Properties predicted by machine learning

| Compound | Symmetry | Theory | Formation energy [eV per atom] |
|---|---|---|---|
| MoWHgSe4 | P2_1/m | ML-r2SCAN+rVV10 | -0.50 |
| Sn4Cu3ZrSb3Se5 | P1 | ML-DFT (r2SCAN) | -0.36 |
| C7H3BaIrO4 | C2/c | ML-r2SCAN+rVV10 | -0.76 |
| NdYSc2O6 | I-4m2 | ML-r2SCANh | -3.79 |
| Cu5Ga6Mg5Sr4 | P6mm | ML-DFT (r2SCAN) | -0.26 |
| MoAc2N4 | P2_1/c | ML-DFT (r2SCAN) | -1.27 |
| Nb2Au6Zn | Fmmm | ML-DFT (r2SCAN) | -0.16 |
| Ga2PtMg | Cmcm | ML-DFT (r2SCAN) | -0.62 |